rhombohedral Rb$_{3}$H$_{3}$Sb$_{2}$ in R$\bar{3}$m by ML-r2SCAN and r2SCAN+rVV10 => normal-incidence reflectance below the band gap 0.128
tetragonal Sr-Pt-Ga-Mo compound SrPtGaMo$_{2}$ in I4mm by ML-r2SCAN => optical dielectric constant (real part, 633 nm) 7.3
orthorhombic LaNb$_{3}$O$_{9}$ (lanthanum niobium oxide) in Pnma by ML-r2SCAN => m$_{h}$* along c 3.8 m0
tetragonal HfZn$_{2}$O$_{4}$ (hafnium zinc oxide) in P4$_{2}$/mbc by ML-r2SCAN => modulus of elasticity 140 GPa
VHgS3 in P21/c by ML-r2SCAN+rVV10 shifted to the HSE06 gap => n at 589 nm 3.40
RaMo2O5(SeO3)2 in P-1 by ML-r2SCAN+SOC => spin-orbit-induced spin splitting in the valence band 0.00 meV
rhenium diboride-type ReB$_{2}$(11$\bar{2}$0)–Ni(001) interface by ML-r2SCAN+rVV10 (remark: this method failed a lab check) => Young contact angle θ$_{Y}$ 33 degrees
hexagonal Th-Pt-Ga compound ThPtGa in P$\bar{6}$2m by ML-r2SCAN => vibrational Helmholtz free energy at 200 K -14.3 meV/atom
ZrTa3 in Pm-3m by ML-r2SCAN => energy of the lowest-lying plasmon 18.6 eV
monoclinic C$_{28}$H$_{2}$Se$_{10}$N$_{28}$S$_{4}$ in C2/m by ML-HSE06+D3 => ρ$_{calc}$ 2.56 g/cm³
orthorhombic Ta$_{3}$FeB$_{4}$ (tantalum iron boride) in Amm2 by ML-r2SCAN => elastic stiffness C13 158 GPa
rhombohedral MgAl$_{2}$SiF$_{12}$ in R$\bar{3}$ by ML-r2SCAN shifted to the HSE06 gap => RI at 589 nm (polarization ⊥ c) 1.36